# A fitted model's guesses (not simulated directly)

At the ML model of a learned potential level, a-YSiAlOx (Y:Si:Al = 40:39:21) shows a specific mass of 3.67 g/cm^3.
At the ML-r2SCAN+rVV10 with HSE06 band edges level, P63/mmc MoS2(0001) on P-4m2 InGaP2(100) [zincblende (110)] shows a valence-band offset (MoS2 minus InGaP2) of -0.20 eV.
According to ML-r2SCAN, a (310) slab of MoLa2Te3O12 (Pnma) has an ionisation energy of 6.37 eV.
According to ML-RPBE, a (02-21) slab of Ga3VZr2 (R-3m) has a hydrogen adsorption energy calculated with the RPBE functional of -0.65 eV.